ML estimates for possibly hypothetical materials.

compound  symmetry  method  result
Mg3Ni3Fe2O9  P31m  ML-r2SCAN+U  hole mass (in the ab plane) 2.44 m_e
HfBaRb$_{2}$O$_{4}$  P2/c  ML-r²SCAN  predicted least direct gap with spin-orbit coupling 3.59 eV
Sn$_{6}$Bi$_{7}$AcO$_{24}$  P1  ML-r2SCAN shifted to the HSE06 gap  refractive index at 589 nm 2.27
Au$_{4}$Pd$_{2}$Ti  C2/m  ML-r²SCAN  Debye temperature 238 K